ML estimates for real and hypothetical materials:

ML-r²SCAN with HSE06 band edges run on O2 Po1 (Fm-3m), Nb incorporated on the Po sublattice (Nb_Po) (remark: further charges may be stable) finished: charge-state transition level (0/+1) referenced to the VBM = 2.56 eV
ML-r2SCAN run on Ir impurity in Al at T = 800 K finished: GB segregation free energy = -0.62 eV
ML-r²SCAN+rVV10 run on MgGeN2(010) on NiSi2(111), coincidence cell 3 (remark: this method failed a lab check) finished: W_sep = 2.12 J/m^2
ML-r2SCAN run on Li1 Na3 Pb6 Se8 (P-1), neutral vacant Se site (Va_Se), at the Se-rich extreme finished: ΔEf = 2.47 eV
ML-r2SCAN run on Li impurity in Au at T = 850 K finished: GB segregation free energy = -0.08 eV
ML-r²SCAN+rVV10 run on amorphous In0.61Ba0.28Ga0.11O1.36 (remark: a learned potential made the glass) finished: modulus of elasticity = 72 GPa
ML-r²SCAN+rVV10 run on Ia-3 In2O3(110) on Pm-3n Nb3Pt(110) (remark: this method failed a lab check) finished: W_sep = 4.12 J/m^2
ML-r2SCAN run on Rh impurity in Cu at T = 550 K finished: GB segregation free energy = -0.13 eV
ML-r2SCAN run on Ag5 Ga3 Mg2(102) slab (P4/mmm) finished: surface energy γ = 0.76 J/m^2
ML-r²SCAN+rVV10 run on stack of two InSiTe3 monolayers (remark: this method failed a lab check) finished: work of separation W_sep = 0.260 J/m^2
ML-HSE06 + spin-orbit coupling run on In0.75Al0.25As0.125P0.875/InAs heterostructure on GaAs(001) (remark: this method failed a lab check) finished: valence band discontinuity ΔEv (positive if higher in In0.75Al0.25As0.125P0.875) = -0.74 eV
ML-r²SCAN with HSE06 band edges run on VGe2–Si(111) interface, with interfacial Pt (remark: this method failed a lab check) finished: n-type barrier height = 0.63 eV
ML-r2SCAN run on Fe1 Pd2 Sn1 Sr1 (I-4m2) finished: unscreened plasma frequency = 3.50 eV
ML-r²SCAN with HSE06's shift run on amorphous Si65Al20Zr15 oxide (remark: a learned potential made the glass; this method failed a lab check) finished: predicted E_Tauc = 5.87 eV
ML-r²SCAN with HSE06 band edges run on Cu1 Ge1 Se7 Y3 (P63), Ca incorporated on the Y sublattice (Ca_Y) (remark: further charges may be stable) finished: charge-state transition level (-1/0) referenced to the VBM = 0.25 eV
ML-HSE06 run on Al1 Ge1 K1 O4 (P63) finished: predicted bandgap = 5.77 eV